# ML estimates for real and hypothetical materials (not calculations)

We ran ML-r2SCAN on Ba2Ca2Ga2GeN6 [Cc] and found that its net magnetization is 0.000 μB/atom.
We ran ML-r2SCAN on Ac5Rh2O12 [C2/m] and found that its net magnetization is 0.097 μB/atom.